Surrogate-model predictions

compound  symmetry  system  method  remark  result
β-Si3N4  -  nearest-neighbor pair of an extra, interstitial Be atom and a V_Si vacancy  ML-estimated HSE06  -  binding energy (positive if they attract) (v_Si(-1) + Be_i(+2) → v_Si–Be_i(+1)) 3.7 eV
tetragonal ZrO2  -  Ta(i), q = +3  ML-HSE06  -  kinetic barrier to long-range diffusion 2.28 eV
bixbyite In2O3  Ia-3  Mg atom occupying an In site next to S on the O site  ML-HSE06  shallow levels aren't counted  CBM-referenced depth of ε(+3/+1) 1.2 eV
m-HfO2  -  nearest-neighbor pair of substitutional Te on the O sublattice and a F_O substitution  surrogate HSE06  -  binding energy for E_F pinned at the host's own trapped hole's level -1.6 eV
Ru  P63/mmc  substitutional Al on the Ru sublattice diffusing with a Ru vacancy, hcp  surrogate r2SCAN  -  migration barrier 2.12 eV
ZnS  F-43m  +2 state of Mo on interstitial sites, zinc-blende  estimated r2SCAN  -  migration barrier 1.12 eV
zircon, ZrSiO4  -  In_Zr-N_O complex  surrogate HSE06  -  charge-conserving binding energy for In_Zr(-1) + N_O(+4) → In_Zr–N_O(+3) 1.96 eV
wurtzite AlN  -  Ar(i), q = 0  ML-predicted r2SCAN  -  diffusion barrier 0.99 eV